Calculated results with some random noise added

formula  symmetry  system  functional  remark  result
monoclinic HfO2  P21/c  nearest-neighbor pair of a H atom at an interstitial site and Nb in place of one Hf atom  approximate HSE06  -  E(+1/0) − E_VBM 3.39 eV
MgO  Fm-3m  nearest-neighbour pair of one Al atom in place of a host Mg atom and B occupying one Mg site  approximate HSE06  Al_Mg–B_Mg(-1) has rearranged away from the named sites; Al_Mg–B_Mg can rearrange into a lower defect  +1/-1 level, VBM-referenced 5.73 eV
HfZrO4  Pc  one La atom in place of a host Hf atom immediately neighbouring W at a site normally held by Hf, an ordered alloy  approximate HSE06  some electrons of La_Hf–W_Hf(-4) may be the host's own; some electrons of La_Hf–W_Hf(-5) may be the host's own; La_Hf–W_Hf(-5) may not be converged  ε(-4/-5) referenced to the valence band edge 5.02 eV